According to ML-r²SCAN, Ge3InNi5 in Cmcm has a smallest principal plasma frequency of 2.71 eV.
At the ML-r²SCAN level, Pt5Sb2Sr in Immm shows a smallest principal plasma frequency of 3.18 eV.
At the ML-r²SCAN level, Al2GaHfTi2Zr4 in C2/m shows a smallest principal plasma frequency of 1.74 eV.
At the ML-r²SCAN level, IrRuSi2 in Cm shows a smallest principal plasma frequency of 2.97 eV.
At the ML-r²SCAN level, Sn4Sr in I4/mmm shows a smallest principal plasma frequency of 2.39 eV.
At the ML-r²SCAN level, Be2Mg2Y in I4/mmm shows a smallest principal plasma frequency of 4.86 eV.
According to ML-r²SCAN, FeRh4Lu5 in P4/mmm has a smallest principal plasma frequency of 3.12 eV.
According to ML-r²SCAN, HfTi4N6 in Cmcm has a smallest principal plasma frequency of 1.90 eV.
According to ML-r²SCAN, Ag3La14Ni7Pt28 in Cmmm has a smallest principal plasma frequency of 1.76 eV.
At the ML-r²SCAN level, Ca3In2Pd in P4/mmm shows a smallest principal plasma frequency of 5.24 eV.
At the ML-r²SCAN level, CuGa6Ir5 in P2/m shows a smallest principal plasma frequency of 3.63 eV.
At the ML-r²SCAN level, Ca3Na5Zn6 in Pmmn shows a smallest principal plasma frequency of 2.30 eV.
At the ML-r²SCAN level, BaPdAg2 in Cmcm shows a smallest principal plasma frequency of 2.68 eV.
According to ML-r²SCAN, Ca4Sr7Y3 in C2/m has a smallest principal plasma frequency of 1.29 eV.
At the ML-r2SCAN+rVV10 level, Ba5RhSb2 in Pbam shows a smallest principal plasma frequency of 0.69 eV.
At the ML-r²SCAN level, FeCoB7Se in Pmn21 shows a smallest principal plasma frequency of 1.01 eV.
According to ML-r²SCAN, Ba12N5Rh2 in C2/m has a smallest principal plasma frequency of 0.57 eV.
According to ML-r²SCAN, Hf3Ru2Ta14V2W in P4/mmm has a smallest principal plasma frequency of 2.69 eV.
At the ML-r2SCAN+U level, Ag2NiCl5 in Pbam shows a smallest principal plasma frequency of 0.48 eV.
According to ML-r²SCAN, AgHf2In6 in C2/m has a smallest principal plasma frequency of 3.51 eV.
According to ML-r²SCAN, MgS3Ti in P63/mmc has a smallest principal plasma frequency of 0.62 eV.
At the ML-r²SCAN level, As13Co3Fe4Ni9P3 in Pmm2 shows a smallest principal plasma frequency of 1.92 eV.
At the ML-r²SCAN level, La5YTe6 in C2/m shows a smallest principal plasma frequency of 4.50 eV.
According to ML-r²SCAN, Ni2OTi2 in P4/mbm has a smallest principal plasma frequency of 2.36 eV.
At the ML-r2SCAN+rVV10 level, Hf2Ir in P-3m1 shows a smallest principal plasma frequency of 3.92 eV.
At the ML-r²SCAN level, GeInPd2Zr4 in P4/mmm shows a smallest principal plasma frequency of 3.00 eV.
According to ML-r²SCAN, CoMnRu6 in Pmm2 has a smallest principal plasma frequency of 2.74 eV.
According to ML-r2SCAN+rVV10, CuLiMo2N4 in R3m has a smallest principal plasma frequency of 0.96 eV.
According to ML-r²SCAN, Au6Ba17Mg9Ru6W in P1 has a smallest principal plasma frequency of 1.10 eV.
At the ML-r²SCAN level, Co9LaNb2 in I41/amd shows a smallest principal plasma frequency of 1.89 eV.
According to ML-r2SCAN+rVV10, Se9U2Y2 in Pmma has a smallest principal plasma frequency of 0.04 eV.
According to ML-r²SCAN, Ni4Rh3Ru2 in C2/m has a smallest principal plasma frequency of 3.36 eV.